Estimated by a model fitted to DFT

| compound | method | remark | W<sub>sep</sub> [J m-2] |
|---|---|---|---|
| hexagonal Zr(0001)/hexagonal Nb<sub>4</sub>AlC<sub>3</sub>(0001) interface | surrogate r2SCAN+rVV10 | - | 4.52 |
| orthorhombic RuB<sub>2</sub>(100)/hexagonal Sc<sub>5</sub>Si<sub>3</sub>(0001) interface | surrogate r2SCAN+rVV10 | - | 3.39 |
| orthorhombic BaAg<sub>2</sub>(112)/trigonal HfS<sub>2</sub>(0001) interface | surrogate r2SCAN+rVV10 | this method failed a lab check: work of separation | 1.07 |
| Fm-3m YB12(100) on Pbca HfO2(010) | surrogate r2SCAN+rVV10 | this method failed a lab check: work of separation | 2.8 |
| β′-NbRu(110)/orthorhombic GeS(100) interface | surrogate r2SCAN+rVV10 | this method failed a lab check: work of separation | 2.27 |
| ZrSi2-type HfGe<sub>2</sub>(021)/cubic ScAl<sub>3</sub>(110) interface | surrogate r2SCAN+rVV10 | - | 2.47 |
| Fm-3m Al(110) on P4/mmm TiAlN2(001) [rock salt (100)] | surrogate r2SCAN+rVV10 | - | 1.39 |
| antiperovskite Na<sub>3</sub>OCl(110)/spinel ZnRh<sub>2</sub>O<sub>4</sub>(110) interface | surrogate r2SCAN+rVV10 | - | 2 |
| tetragonal Ba<sub>3</sub>In<sub>2</sub>O<sub>6</sub>(001)/rhombohedral NdAlO<sub>3</sub>(11-20) interface | surrogate r2SCAN+rVV10 | - | 0.97 |
| P4/mbm Ta3B2(100) on Pnma ZrPtGe(001) | surrogate r2SCAN+rVV10 | - | 3.7 |
| Tl(0001) on a MoB(112) (α-MoB structure) substrate | surrogate r2SCAN+rVV10 | this method has passed no lab check, and failed one on pairs that react | 1.63 |
| orthorhombic ZrGe<sub>2</sub>(010)/tetragonal Zr<sub>3</sub>Si(100) interface | surrogate r2SCAN+rVV10 | - | 3.69 |
| tetragonal GeO<sub>2</sub>(100)/trigonal BaMg<sub>2</sub>P<sub>2</sub>(10-11) interface | surrogate r2SCAN+rVV10 | - | 0.77 |
| P42/mnm RuO2(100) on P63/mmc AgAlO2(11-20) | surrogate r2SCAN+rVV10 | this method failed a lab check: work of separation | 0.86 |
| C15 ScNi<sub>2</sub>(111)/tetragonal TiAl(001) interface | surrogate r2SCAN+rVV10 | - | 4.7 |
| tetragonal Nb<sub>5</sub>Se<sub>4</sub>(100)/rock-salt TbN(100) interface | surrogate r2SCAN+rVV10 | this method failed a lab check: work of separation | 0.51 |
| fluorite-type PtIn<sub>2</sub>(111)/L12 VRh<sub>3</sub>(111) interface | surrogate r2SCAN+rVV10 | - | 2.86 |
| bcc V(100)/rhombohedral NaTmS<sub>2</sub>(0001) interface | surrogate r2SCAN+rVV10 | this method failed a lab check: work of separation | 1.26 |
| cubic TiW(100) [bcc (100)]/rhombohedral Y<sub>2</sub>C(10-14) interface | surrogate r2SCAN+rVV10 | - | 2.47 |
| δ-ZnCl<sub>2</sub>(100)/orthorhombic Li<sub>2</sub>PdO<sub>2</sub>(001) interface | surrogate r2SCAN+rVV10 | - | 0.65 |
| tetragonal Ta<sub>2</sub>Ni(110)/rhombohedral Fe<sub>2</sub>O<sub>3</sub>(0001) interface | surrogate r2SCAN+rVV10 | this method failed a lab check: work of separation | 4.51 |
| tetragonal ZrAl<sub>3</sub>(001)/cubic GaP(110) interface | surrogate r2SCAN+rVV10 | this method failed a lab check: work of separation | 1.55 |
| trigonal SiTe<sub>2</sub>(10-10)/orthorhombic K<sub>2</sub>Se<sub>3</sub>(110) interface | surrogate r2SCAN+rVV10 | this method failed a lab check: work of separation | 0.28 |
| delafossite PtCoO<sub>2</sub>(0001)/tetragonal CoPt(001) interface | surrogate r2SCAN+rVV10 | - | 5.47 |